Estimates, from a fitted model

Columns: ML-estimated band gap E_g [eV]; ML-estimated formation enthalpy per atom [eV/atom]; ML-estimated modulus of compression [GPa]; ML-estimated Debye temperature [kelvin]; ML-estimated Young's modulus [GPa]
Nd5As2S9Cl3 (Pbcm, no. 57) 2.48 -1.80 52 261 62
NiP3.95N0.05 0.43 -0.29 121 518 190
Cs4BiSb3Se7 1.01 -0.77 17.9 132 24
Sr6Nb2Ru2MgO16 1.52 -2.80 137 457 180
KNdSSe 3.23 -2.07 41.0 254 62
Sr2MoO5 3.51 -2.81 70 367 100
RuPO 1.51 -1.27 218 625 330
Os0.4Se2Ru0.6 0.94 -0.54 161 371 240
CeRbCdSe3 2.32 -1.59 26.0 170 35
Rb0.25Na0.75LiSO4 7.59 -2.11 38.3 428 53
Ca0.99Ni0.01F2 9.96 -4.22 85 522 110
SiSbSe3 1.18 -0.39 33.3 201 37
Tm3Ga5O12 4.94 -2.95 181 525 230
K9TaAgSb4As 1.09 -0.52 18.0 162 23
NdCrSe3 0.72 -1.43 85 272 100
Pb0.4Ca0.294Sr0.006Ba0.3MoO4 3.49 -2.30 68 295 74
Nd2S1.29O1.71 (Pnma, no. 62) 3.66 -3.41 109 346 130
HfS1.07Se0.93 1.55 -1.64 37.5 210 62
La2Cd0.95Mg0.05S4 2.61 -1.99 69 251 71
La0.1Er0.9SF 2.83 -3.27 108 354 140
BInCdS4 2.98 -0.67 44.9 253 54
Rb4Hf3Se14 1.92 -1.12 22.7 165 30
Sr2.55Ca0.45Bi1.06N0.97O0.05 0.88 -1.08 49.3 256 90
La3AsO7 4.68 -3.22 115 388 140
CeCoB5O10 3.70 -2.78 169 690 230
Ag6SbO5Br (F-43m, no. 216) 1.51 -0.60 73 189 46
Na2ZrO3 5.58 -2.88 82 528 130
Gd4Ru(SeO)4 0.67 -2.57 92 264 100
NdCd4Co3Te10 0.36 -0.48 45.1 188 53
HfZr0.55Ir0.45O4 2.12 -3.14 202 403 210
Nd3AgSiS7 2.57 -1.76 69 288 90
In0.7Ga0.3P 1.71 -0.40 73 335 100